A fitted model's guesses for possibly hypothetical materials:

When BeRbCsF4 (space group P2_1/m, monoclinic) (temperature: 300) is calculated with ML-DFT (r2SCAN), the average LTC at 300 K excluding isotope scattering, from r2SCAN Boltzmann transport calculations is 0.8 W/m-K.

When Ba2Rb2OTe2 (space group I4/mmm, tetragonal) is calculated with ML-DFT (r2SCAN), the predicted band gap is 2.3 eV.